ML estimates for possibly hypothetical materials (not simulated directly):

Calculations on LaCeYPN$_{5}$ [Fmmm, orthorhombic] with ML-r2SCAN yield a bulk elastic modulus of 173 GPa. With ML-r²SCAN+rVV10, we obtain for amorphous Si42Mg6Se52 (remark: a learned potential made the glass) a volumetric mass density of 3.3 g/cm³. Calculations on W$_{4}$SiTe$_{8}$ [F-43m, cubic] with ML-r²SCAN+rVV10 yield a shear modulus of 45 GPa. With ML-r²SCAN+rVV10, we obtain for Zr2NbTe6 [Cc] a bulk elastic modulus of 29 GPa. With ML-r2SCAN, we obtain for TiNbGe$_{4}$(010) [F222, orthorhombic] a ΔE_F* (r2SCAN) of -1.7 eV. With ML-HSE06+SOC, we obtain for the junction between ZnS$_{1-x}$Te$_{x}$ (x = 0.3125) and Zn$_{0.5}$Mg$_{0.5}$S$_{0.875}$Te$_{0.125}$, coherently strained to (001)-oriented GaAs (remark: this method failed a lab check) a VBO (ZnS$_{0.6875}$Te$_{0.3125}$ − Zn$_{0.5}$Mg$_{0.5}$S$_{0.875}$Te$_{0.125}$) of 0.8 eV. With ML-HSE06, we obtain for Ca$_{3}$Pt$_{2}$Zn$_{2}$Sb$_{4}$ [Pmmn, orthorhombic] a predicted bandgap of 0.0 eV. Calculations on monoclinic TiS$_{3}$(10-1)/cubic PbTiO$_{3}$(110) with ML-r²SCAN+rVV10 with HSE06 band edges yield a VBO (TiS$_{3}$ − PbTiO$_{3}$) of 1.2 eV. Calculations on Hf$_{2}$N$_{2}$Te(0001) [P6$_{3}$/mmc, hexagonal] with ML-r2SCAN yield a work function of 5.1 eV. Calculations on SrNi$_{4}$Zn$_{8}$ [I4/mmm, tetragonal] with ML-r2SCAN yield a ħω_p of 5.0 eV. Calculations on monoclinic Sr₄AsBr₅ [C2/m, monoclinic] with ML-r²SCAN+rVV10 yield an average electron effective mass of 0.5 m_0. Calculations on La$_{5}$Ba$_{4}$Se(001) [Immm, orthorhombic] with ML-PBEsol yield a work function of 2.4 eV.